Predictions of a model fitted to DFT (not first-principles results)

Calculations on Pt5GeP (P4/mmm) with ML-r2SCAN yield a volume-normalised absorption cross-section of a small spherical particle in water over 400–700 nm of 9.8 μm²/μm³.
With ML-r2SCAN, we obtain for Pt6GaIn5 (Immm, No. 71) a volume-normalised absorption cross-section of a small spherical particle in water over 400–700 nm of 20.7 μm²/μm³.
Calculations on Sr3MgAg8 (P3m1, No. 156) with ML-r2SCAN yield a volume-normalised absorption cross-section of a small spherical particle in water over 400–700 nm of 37.4 μm²/μm³.
Calculations on Er9Mg8Zn12Ga4 (Cmce, No. 64) with ML-r2SCAN yield a volume-normalised absorption cross-section of a small spherical particle in water over 400–700 nm of 16.5 μm²/μm³.
Calculations on Ti3NbMn2 (P4/mmm) with ML-r2SCAN yield a volume-normalised absorption cross-section of a small spherical particle in water over 400–700 nm of 10.7 μm²/μm³.
Calculations on Y2NiPdC (P4/mmm, No. 123) with ML-r2SCAN yield a volume-normalised absorption cross-section of a small spherical particle in water over 400–700 nm of 20.5 μm²/μm³.
With ML-r2SCAN, we obtain for Ce4SbPS2 (P2/m) a volume-normalised absorption cross-section of a small spherical particle in water over 400–700 nm of 14.5 μm²/μm³.
Calculations on Mg2Ni3In2 (R3m, No. 160) with ML-r2SCAN yield a volume-normalised absorption cross-section of a small spherical particle in water over 400–700 nm of 22.1 μm²/μm³.